| crystal | functional | remark | n-type barrier height [eV] |
|---|---|---|---|
| WRh3 on InAlP2(001) | ML-r2SCAN with HSE06 band edges | this method failed a lab check | 1.14 |
| ScNi on BAs(001) | ML-r2SCAN with HSE06 band edges | this method failed a lab check | 0.98 |